Estimates, from a fitted model

ML-estimated bandgap [eV]:
Cs2LiDyBr6 is 5.74
CH6OScCl3 is 4.68
KTa0.82Nb0.18O3 is 3.42
P3Rb2Se9Zr (P1, no. 1) is 1.96
In4SnSe7 is 1.76
Ba2ZrTe2S2 is 0.87
AgVS3 is 0.61
BiOBr0.36I0.64 is 1.82
Zr2Sc2TiBr8Cl6 is 1.23
Sr1.4Mn0.6ScSbO6 (P2_1/c, no. 14) is 2.65
Rb0.96Cs0.04GdSe2 is 3.08
CsSn0.12Ge0.88Br3 (R3m) is 2.38
Bi2O2(CN2) is 2.25
KMgCl3 is 7.95
Ti1.015S1.7Te0.3 (P-3m1, no. 164) is 0.27
Cs2ZnSn3S8 is 2.77
InP0.89Sb0.11 is 1.09
Na2EuTaSeO8 is 3.03
YVSe2S8 is 1.35
ZnSe0.36S0.64 is 3.13
H20Ni3C15.96N0.04O18 (C2/m, no. 12) is 3.53
B2Te3 is 1.58
In0.62Sb1.38Se0.015 is 0.39
Ba0.8Zn0.2Se (Fm-3m, no. 225) is 2.83
Tl4FeCl6 is 2.60
C0.7Ti0.3O2 is 3.47
Hg3CrSe4Br (P6_3mc, no. 186) is 1.65
TlCd3Sb2Br3 is 1.79
Ga2GeMg0.97Ba0.03Te6 is 0.98
Cd0.89Ni0.11S is 2.16
Na2ZnGeS4 is 3.22
LiNa3PtS4 (P-43m, no. 215) is 1.66